Output of a DFT surrogate for known or invented materials:

[ML-r2SCAN+rVV10] Si2Se2S (Cmm2): speed of sound (longitudinal) = 3.25 km s⁻¹